Machine-learning estimates for possibly hypothetical materials.

ML-r²SCAN run on SrIr2O5 (P2) finished: formation enthalpy = -1.44 eV per atom
ML-r2SCANh run on Al₄CaHf₂O₁₂Sr (Pmm2, No. 25) finished: formation enthalpy = -3.50 eV per atom
ML-r²SCAN run on La2Te3O12 (C2/c) finished: formation enthalpy = -1.87 eV per atom
ML-r2SCAN+rVV10 run on C11H16N4Te2S (P-1) finished: formation enthalpy = -0.04 eV per atom
ML-r²SCAN run on Al₆SnZn (P4/mmm, No. 123) finished: formation enthalpy = 0.12 eV per atom
ML-r2SCAN+rVV10 run on CsCuS4 (P212121) finished: formation enthalpy = -0.54 eV per atom
ML-r²SCAN run on Ga₄In₂Ni₃ (Fmmm, No. 69) finished: formation enthalpy = -0.19 eV per atom
ML-r²SCAN run on AlB₂Ni₈ (P222₁, No. 17) finished: formation enthalpy = -0.29 eV per atom
ML-r²SCAN run on Cs₆Cu₆O₈Re₂Sn₇ (Cmcm, No. 63) finished: formation enthalpy = -0.94 eV per atom
ML-r2SCAN+rVV10 run on BCa₄P₅Si₆ (P6̄m2, No. 187) finished: formation enthalpy = -0.61 eV per atom
ML-r2SCAN+rVV10 run on Dy6H8S5 (R-3m) finished: formation enthalpy = -1.57 eV per atom
ML-r2SCAN+rVV10 run on Ga2AsS4 (P4/nnc) finished: formation enthalpy = -0.56 eV per atom
ML-r2SCAN+rVV10 run on Nb₂OTi₂ (P3̄m1, No. 164) finished: formation enthalpy = -1.06 eV per atom
ML-r²SCAN run on Mn₃O₆Te (P2₁/c, No. 14) finished: formation enthalpy = -1.70 eV per atom
ML-r²SCAN run on Al₂BGa₃Ni₈Zn₂ (P4mm, No. 99) finished: formation enthalpy = -0.36 eV per atom
ML-r²SCAN run on Ca9Y6As3H3N13 (P-3m1) finished: formation enthalpy = -1.32 eV per atom